compound & symmetry & system & method & mean lattice thermal conductivity with one isotope of each element at 300 K by the Boltzmann equation in r2SCAN [W/(m K)] \\
\hline
MgGaIrO5 & P-1 & temperature: 300 & ML-r²SCAN & 7.2 \\